Rough figures, taken from calculations and perturbed at random

periclase (MgO), magnesium–oxygen divacancy by approximate DFT-HSE06 -> transition level above valence band (-1/-2) 5.04 eV
beta-Ga2O3 (C2/m), C on O's site next to Zn on Ga's site by approximate DFT-HSE06 -> transition level above valence band (+3/0) 3.1 eV
Ge-I, In-vacancy complex by approximate DFT-HSE06 -> transition level above valence band (-1/-2) 0.22 eV
rutile GeO2 (P42/mnm, tetragonal), substitutional Sb impurity at the Ge site paired with an O monovacancy by approximate DFT-HSE06 -> transition level above valence band (+3/+1) 1.01 eV
wurtzite AlN (P63mc, hexagonal), substitutional Be impurity at the Al site paired with a substitutional Ga impurity at the Al site by approximate DFT-HSE06 -> transition level above valence band (0/-1) 1.22 eV
BN (F-43m), S on N's site next to a vacancy of N by approximate DFT-HSE06 (remark: S_N–v_N(0) can rearrange into a lower defect; S_N–v_N can rearrange into a lower defect) -> transition level above valence band (+1/0) 3.58 eV
θ-Al2O3, substitutional Hf impurity at the Al site paired with a substitutional Mg impurity at the Al site by approximate DFT-HSE06 -> transition level above valence band (+1/0) 0.25 eV
ZB AsGa, substitutional O impurity at the As site paired with a substitutional Zn impurity at the Ga site by approximate DFT-HSE06 (remark: the host may rearrange around O_As–Zn_Ga(-2); at or just beyond a band edge in HSE06) -> transition level above valence band (0/-2) 1.25 eV
polar orthorhombic HfO2 (Pca21, orthorhombic), substitutional C impurity at the O site paired with a substitutional C impurity at the O site by approximate DFT-HSE06 (remark: the host may rearrange around C_O–C_O(+8); C_O–C_O(+8) may not be converged; the host may rearrange around C_O–C_O(+6); C_O–C_O(+6) may not be converged; a level of C_O–C_O may be missing) -> transition level above valence band (+8/+6) 2.12 eV
TeZn (F-43m, cubic), substitutional Cl impurity at the Te site paired with a substitutional P impurity at the Te site by approximate DFT-HSE06 (remark: the host may rearrange around Cl_Te–P_Te(-2)) -> transition level above valence band (0/-2) 2.21 eV
diamond cubic Si (Fd-3m), Bi on Si's site next to C on Si's site by approximate DFT-HSE06 -> transition level above valence band (0/-1) 1.47 eV
alpha-quartz O2Si (P3221, trigonal), substitutional F impurity at the O site paired with a substitutional N impurity at the O site by approximate DFT-HSE06 (remark: F_O–N_O(+1) has rearranged away from the named sites; F_O–N_O(0) has rearranged away from the named sites) -> transition level above valence band (+1/0) 0.91 eV
HfO4Zr (Pc, monoclinic), substitutional La impurity at the Hf site paired with an O monovacancy, ordered alloy by approximate DFT-HSE06 -> transition level above valence band (0/-1) 4.26 eV
zinc-blende GeSi, substitutional C impurity at the Si site paired with interstitial H, ordered alloy by approximate DFT-HSE06 (remark: C_Si–H_i(-1) can rearrange into a lower defect; C_Si–H_i can rearrange into a lower defect) -> transition level above valence band (0/-1) 0.15 eV
4H-CSi, substitutional Be impurity at the Si site paired with interstitial F by approximate DFT-HSE06 (remark: the host may rearrange around Be_Si–F_i(+1); Be_Si–F_i can rearrange into a lower defect) -> transition level above valence band (+1/0) 0.1 eV
CaF2 (Fm-3m, cubic), substitutional La impurity at the Ca site paired with a F monovacancy by approximate DFT-HSE06 (remark: La_Ca–v_F(+2) is lower with its parts further apart) -> transition level above valence band (+2/+1) 7.4 eV